Machine-learning estimates

CuMn2S4 in Fd-3m was studied in ML-DFT (r2SCAN), where its ρ_0λ product equals 31.6 ×10⁻¹⁶ Ω m².
triclinic CrNi4Rh in P-1, no. 2 was studied in ML-DFT (r2SCAN), where its ρ_0λ product equals 12.0 ×10⁻¹⁶ Ω m².
orthorhombic ScTiCu17Si in Pmmm, no. 47 was studied in ML-DFT (r2SCAN), where its ρ_0λ product equals 13.6 ×10⁻¹⁶ Ω m².
Ca3B4Ir9Pd6Pt3 in Pmma was studied in ML-DFT (r2SCAN), where its ρ_0λ product equals 15.8 ×10⁻¹⁶ Ω m².